Machine-learning estimates, not calculations

Task: estimate the estimated HSE06 result for a complex of one K atom in place of a host Hf atom and a single Sn atom replacing Hf at nearest-neighbour separation in baddeleyite-type HfO2.
Answer: binding energy with pair and constituents neutral 0.58 eV

Task: estimate the ML-predicted HSE06 result for a single Cl atom replacing C immediately neighbouring the Au_Si substitutional defect in 4H-SiC.
Answer: association energy for Au_Si(-2) + Cl_C(+1) → Au_Si–Cl_C(-1) 3.94 eV